SrZn3S4 (space group I-42m), Zn antisite on the S site
functional: ML-HSE06
remark: further charges may be stable
(+/0) charge transition level above the VBM: 2.04 eV

NiAlGaO4 (space group Imma), temp. 300 K
functional: ML-r²SCAN+U
monoisotopic lattice thermal conductivity: 42 W/(m·K)

Mn5Ge3(0001)/vanadium aluminum carbide (0001)
functional: ML-r²SCAN+rVV10
remark: this method failed a lab check
work of interfacial separation: 3.82 J/m2

yttrium chromite (001)/aluminum nitride (10-10), coincidence cell 2
functional: ML-r²SCAN+rVV10
remark: this method failed a lab check
work of interfacial separation: 2.55 J/m2

Th2ScZrP4 (space group P2/m)
functional: ML-r2SCAN
plasma frequency ωp: 4.66 eV

Hf3Ge (space group I-4), (110) face
functional: ML-r2SCAN
electron work function: 3.51 eV

P63/mmc NbSe2(0001) on I41/amd Mg2NF(001)
functional: ML-r²SCAN+rVV10 with HSE06 band edges
remark: this method failed a lab check
electron barrier height: 2.96 eV

Y8Ge5S (space group I-4), (100) face
functional: ML-r2SCAN
electron work function: 3.26 eV

PbTi0.25Ge0.75O3/K0.5Na0.5TaO3 on LaAlO3(001)
functional: an ML model of a dielectric-dependent hybrid + SOC
remark: this method failed a lab check
ΔEc (K0.5Na0.5TaO3 relative to PbTi0.25Ge0.75O3): 0.06 eV

RhIn15Ga16Sb32 (space group C2)
functional: ML-r²SCAN+rVV10
incompressibility: 50.6 GPa

N8H7IO3 (space group C2/c)
functional: ML-r²SCAN+rVV10
hole eff. mass: 6.7 m₀

amorphous Co62P24Ni8Ta6
functional: ML-r2SCAN
remark: a learned potential made the glass; the modulus is about 15% above a fully relaxed glass's
E: 170 GPa

BaHf3O4F6 (space group Fm-3m)
functional: ML-r2SCAN
remark: without LO-TO splitting
maximum zone-center phonon frequency (no LO-TO splitting): 693 cm-1

Co3Bi16O37 (space group P4/mmm)
functional: ML-r²SCAN+U
estimated E_gap: 0.00 eV

junction between gallium antimonide and In0.1875Al0.8125As0.5625Sb0.4375, coherently strained to (001)-oriented GaAs
functional: ML-HSE06 + SOC
remark: this method failed a lab check
ΔEc (In0.1875Al0.8125As0.5625Sb0.4375 relative to GaSb): -0.14 eV

Ta(110) on CuAlO2(01−12) (delafossite structure)
functional: ML-r²SCAN+rVV10 with HSE06 band edges
electron barrier height: 1.77 eV